About these data: all values are estimated by a machine-learned model of the named method and are neither calculated nor measured. Some random noise has been added.

Entry for one S atom in an interstitial position at the interface of Hf5Ge3 on Si(110) (remark: an idealized interface): surrogate DFT-r2SCAN interface segregation energy = about -2.2 eV.
The surrogate DFT-r2SCAN value of the best-site segregation energy (interface minus semiconductor interior) for Cu at an interstitial site where BaGe6 meets Si(110) (remark: an idealized interface) is -1.6 eV.
For the complex formed when the Ni interstitial joins the dopant-decorated vacancy BiV in Ge, the incremental binding energy (separate cluster and interstitial minus the combined complex, all neutral) at the surrogate DFT-HSE06 level of theory is 2.49 eV.
The complex binding energy (neutral pair from neutral constituents, energy cost of separating the pair) obtained with surrogate DFT-HSE06 for a Sr substitutional on Si next to a Ru substitutional on Ge in zinc-blende Si0.5Ge0.5 (F-43m, modeled as an ordered alloy) is 2.0 eV.
For the Ta interstitial at the interface of Sn on Si(110) (remark: an idealized interface), the interface segregation energy (lowest-energy interface site minus semiconductor bulk site) expected from surrogate DFT-r2SCAN is -1.4 eV.
Surrogate DFT-HSE06 puts the binding energy (positive if they attract) (between neutral defects) for H on Si's site next to interstitial Nb in diamond cubic Si (Fd-3m) at about 2.8 eV.
The table lists the surrogate DFT-r2SCAN segregation energy for one C atom in place of a host Ge atom at the interface between Li and Ge(110) (remark: an idealized interface) as -1.2 eV.
As for the Al(111)-on-V-terminated VB2(0001) interface carrying F at a coverage of 0.78 ML (remark: not checked against measurements), the interfacial work of separation with surrogate DFT-r2SCAN comes out at about 0.24 J/m^2.
The surrogate DFT-r2SCAN number for the interfacial segregation energy of Sn on Si(100) with the Ni_i defect at the interface (remark: an idealized interface) is -0.7 eV.
The binding energy (positive if they attract) (between neutral defects) that surrogate DFT-HSE06 assigns to a pair made of interstitial fluorine and an oxygen vacancy defect in C-type yttria is 6.8 eV.
In the case of the Sb(0001)/B-terminated ZrB2(0001) stack with N at 6.7 atoms per nm² between the layers (remark: not checked against measurements), the work of separation (relaxed separated slabs minus the joined interface, per unit area, with the impurity on its preferred side) from surrogate DFT-r2SCAN is about 0.1 J/m^2.
In the surrogate DFT-r2SCAN description of the Pt(001)-on-Li2O(110) interface carrying an amount of S equivalent to 0.92 ML (remark: not checked against measurements), the relaxed separation energy per unit area is 0.76 J/m^2.
According to surrogate DFT-HSE06, the pair binding energy (neutral defects, energy released on pairing) for the Sc-Ta pair (Sc_Ge–Ta_Ge) in zinc-blende Si0.5Ge0.5 (ordered alloy) equals 1.59 eV.
The surrogate r2SCAN+rVV10 separation energy per unit area (after relaxation, impurity kept on the side that minimizes the energy) for the Ru(0001)/B-terminated NbB2(0001) stack with Cl at a dose of 8.6e14 cm^-2 between the layers (remark: this method has passed no lab check, and failed one on pairs that react) is 0.36 J/m^2.
The surrogate DFT-HSE06 functional places the binding energy Eb for neutral pair from neutral constituents (positive means attraction) for the Ga-Pt pair (Ga_Si–Pt_i) in diamond cubic silicon (Fd-3m) at about 1.6 eV.
The surrogate r2SCAN+rVV10 number for the work of separation (relaxed, with the impurity staying on whichever surface gives the lower energy) of Rh(001) bonded to AlF3(10-10) with 1.00 ML of C in between (remark: this method failed a lab check: a work of adhesion's change between two substrates) is 0.3 J/m^2.
Evaluating the relaxed work of adhesion for an overlayer of Ag(111) on YF3(111) with Al at 1/3 monolayer coverage at the buried interface (remark: this method failed a lab check: a work of adhesion's change between two substrates) with surrogate r2SCAN+rVV10 gives 0.9 J/m^2.
